{"formula": "Sb(0001) on VSi-ended V3Si(001) (A15 structure)", "xc": "ML-r²SCAN+rVV10", "remark": "this method failed a lab check", "work of separation [J/m²]": 1.91}
{"formula": "Ag(001) in contact with BN(0001) (layered boron nitride structure)", "xc": "ML-r²SCAN+rVV10", "remark": "this method failed a lab check", "work of separation [J/m²]": 0.43}
{"formula": "Ir(111) on NaF(001) (rock salt structure)", "xc": "ML-r²SCAN+rVV10", "remark": "this method failed a lab check", "work of separation [J/m²]": 0.44}
{"formula": "Tl(0001) in contact with BaSO4(100) (baryte structure)", "xc": "ML-r²SCAN+rVV10", "remark": "this method failed a lab check", "work of separation [J/m²]": 0.30}
{"formula": "Pt(001) in contact with Ni2Si(210) (Co2Si structure)", "xc": "ML-r²SCAN+rVV10", "remark": "this method failed a lab check", "work of separation [J/m²]": 4.40}
{"formula": "Na(110) on Ti-ended TiB2(0001) (aluminium diboride structure)", "xc": "ML-r²SCAN+rVV10", "remark": "this method failed a lab check", "work of separation [J/m²]": 1.44}
{"formula": "Mo(110) in contact with NaF(001) (rock salt structure)", "xc": "ML-r²SCAN+rVV10", "remark": "this method failed a lab check", "work of separation [J/m²]": 0.41}
{"formula": "Re(0001) on Ca-ended CaTiO3(010) (orthorhombic perovskite structure)", "xc": "ML-r²SCAN+rVV10", "remark": "this method failed a lab check", "work of separation [J/m²]": 1.19}